Predictions of a model fitted to DFT:

When Al₃Pd₄Mg (I4/mmm, no. 139) is calculated with ML-r²SCAN, the avg. Im ε_inter for λ from 800 to 2500 nm is 7.8.
When RhZn₃Pt₄La₂ (P4̄m2, no. 115) is calculated with ML-r²SCAN, the avg. Im ε_inter for λ from 800 to 2500 nm is 44.7.
We ran ML-r²SCAN on Al₆Fe (C2, no. 5) and found that its avg. Im ε_inter for λ from 800 to 2500 nm is 51.6.
When SnAgSb₂ (C222₁, no. 20) is calculated with ML-r2SCAN+rVV10, the avg. Im ε_inter for λ from 800 to 2500 nm is 26.5.
We ran ML-r²SCAN on MgSr₃ (P4/mmm, no. 123) and found that its avg. Im ε_inter for λ from 800 to 2500 nm is 20.6.
We ran ML-r²SCAN on YGaAl2 (P21/m) and found that its avg. Im ε_inter for λ from 800 to 2500 nm is 35.9.
When Li₇Sc₁₄Ta₇B₂Pd₅ (P3m1, no. 156) is calculated with ML-r²SCAN, the avg. Im ε_inter for λ from 800 to 2500 nm is 38.1.
When AsPTe₄ (P2/m, no. 10) is calculated with ML-r2SCAN+rVV10, the avg. Im ε_inter for λ from 800 to 2500 nm is 33.5.